Estimates from a network trained on simulations for materials that may not exist (not calculations).

CsRbB2Br8 [P-3]; ML-r²SCAN+rVV10; conduction-band effective mass: 0.73 m0
ZrB2 in contact with 6H-SiC(0001); ML-DFT (r2SCAN); interfacial energy γ: 1.52 J/m2
Co4Sc3Cr2V3O16 [P2]; ML-hybrid DFT (HSE06); estimated VBM–CBM gap: 2.77 eV
melt-quenched amorphous Mo-Si-Cu (20 at.% Si and 7 at.% Cu, balance Mo); ML-DFT (r2SCAN) (remark: a learned potential made the glass); formation energy: 0.07 eV atom⁻¹
bcc niobium, dilute solid solution of antimony; ML-DFT (r2SCAN); dissolution energy from the elemental solute: -1.06 eV
Ti4In2WNO3 [P63mc], (0001) surface; ML-RPBE; RPBE adsorption energy of O: -0.67 eV
Mg2ZrInCu4S8 [Amm2]; ML-vdW-DF-cx; E_form: -0.83 eV atom⁻¹
K2SrP4O12 [I-4], Li at the Sr position (LiSr); ML-r²SCAN with HSE06 band edges (remark: further charges may be stable); acceptor ionization energy (0/-1): 2.09 eV